Estimates, from a fitted model

Columns: ML-estimated highest phonon frequency [cm^-1]; ML-estimated bulk modulus [GPa]
Ba8Al3NF22 is 690 59
Ba2Co6O11 is 740 117
Ba4CN4 is 1700 43.4
Mg2As0.87P1.13O7 is 1200 110
ErHSeO5 is 1800 78
CaEu2O4 is 550 123
LaCo4Sb12 is 250 92
PbNCl is 1100 38.7
LaFe6 is 310 98
Rb2Nd2Ti3O10 is 840 108
Mn(WO4)2 is 980 79
Er3PtC is 370 106
Sr2Cs0.7K0.3IO6 is 750 78
CaH2CsClO3 is 2700 25.1
SnPtSe4 is 240 41.7
Ta2Cu4O9 is 830 114
CuTe0.1Se1.9ClO8 is 1000 24.0
HfO(SeO4) is 1000 72
Li2Mn3CoS8 is 410 62
AsPtY is 210 121
Ge0.883In0.117 is 270 67
AgHg2BrO5 is 720 46.2
GdInAs3Pd2S3 is 350 74
P21/c HfNaF5 is 630 42.9
CsLa2As3WO14 is 970 73
CoSn3 is 220 89
orthorhombic CoHf2O5 (Cmcm) is 770 170
P6W2O15 is 1300 28.9
MgS0.4O0.6 is 450 111
Pb0.4Sn0.3Pt0.1In0.2Te is 120 38.3
Ru1.97Cr0.03O3 is 680 271
YIn7W2 is 220 85